AgCoPO4 (Pnma), substitutional F impurity at the O site (F_O) | ML-HSE06 (remark: further charges may be stable) | (+1/0) CTL above the VBM 2.98 eV
RuPt15Si8 (F-43m) | ML-r²SCAN | formation energy from the elements -0.68 eV/atom
amorphous Zn68In21Zr11 oxide | ML-r²SCAN+rVV10 (remark: a learned potential made the glass) | elastic modulus (E) 100 GPa
Ca2NiTeO6 (P21/c), (112) surface | ML-r²SCAN | ionization energy 6.19 eV
BiSrNi2O6 (R3) | ML-r²SCAN+U | shear modulus G 61 GPa
a-Hf–Al–O–N (24.4 at.% Hf, 12.5 at.% Al, 54.3 at.% O and 8.8 at.% N) | ML-r²SCAN+rVV10 (remark: a learned potential made the glass) | formation energy -3.27 eV/atom
(010)-oriented CaAgGa4 surface (Cmcm) | ML-r²SCAN | vacuum work function 4.23 eV
Cs4Sc4Ge2Se9S3 (C2/m) | ML-r²SCAN+rVV10 | electron band mass 0.84 m0
(22-3)-oriented Ba3PdIn2 surface (C2/c) | ML-r²SCAN | surface energy 0.47 J/m^2
Ca2MgSnAu7 (P-421m) | ML-r²SCAN | free-carrier plasma frequency 4.51 eV
face-centered cubic gold, isolated Sc solute atom | ML-r²SCAN | enthalpy of dissolution of the solute from its elemental form -2.52 eV
P63/mmc Mo2GaC(0001) on Immm K2PtS2(011) | ML-r²SCAN+rVV10 with HSE06 band edges (remark: this method failed a lab check) | electron barrier height 0.34 eV
a-GaGeSiTe (atomic ratio Ga:Ge:Si:Te = 15:23:22:40) | an ML model of a learned potential | mass density 4.79 g cm⁻³
Li11GeAs5 (Cm) | ML-GGA-PBEsol | formation energy from the elements -0.64 eV/atom
Sb2S3(100) with a Sr2NBr(10-14) overlayer | ML-r²SCAN+rVV10 (remark: this method failed a lab check) | work per unit area to separate the interface into two free surfaces 0.61 J/m^2
(112)-oriented potassium sulfhydrate surface (I4/m) | ML-r²SCAN+rVV10 | surface energy 0.29 J/m^2